Learned estimates of DFT results for materials that may not exist (not calculations).

We ran ML-r²SCAN with HSE06 band edges on BP (001) covered by La3Se4 (remark: this method failed a lab check) and found that its electron barrier is 0.92 eV.